At the ML-DFT-r2SCAN level, Al3Nb4Y2C3 (C2/c, #15) shows a plasma frequency of 2.3 eV. At the ML-DFT-r2SCAN level, La2Fe6As5 (Pnna) shows a plasma frequency of 1.2 eV. At the ML-DFT-r2SCAN level, GaZnPd6Ba2 (C2/m, #12) shows a plasma frequency of 3.0 eV. At the ML-DFT-r2SCAN level, La6Ta9Si6Ni10Pt9 (P2/m, #10) shows a plasma frequency of 2.0 eV. At the ML-DFT-r2SCAN level, GaFe2Mg3Ca2 (P3m1, #156) shows a plasma frequency of 3.1 eV. According to ML-DFT-r2SCAN, Hf8Zr16P4N8O3 (I-4m2) has a plasma frequency of 2.9 eV. At the ML-DFT-r2SCAN level, Ni4MnCa (F-43m, #216) shows a plasma frequency of 4.0 eV. According to ML-DFT-r2SCAN, Cu3AgMoO4 (P21/m) has a plasma frequency of 2.3 eV. At the ML-DFT-r2SCAN level, Al2AuAgY4 (R-3m, #166) shows a plasma frequency of 3.2 eV. At the ML-DFT-r2SCAN level, CaSi2 (I4/mcm, #140) shows a plasma frequency of 3.8 eV. At the ML-DFT-r2SCAN level, ZrSc3O (R3m, #160) shows a plasma frequency of 2.0 eV. At the ML-DFT-r2SCAN level, Hf3Si11 (Immm, #71) shows a plasma frequency of 4.3 eV.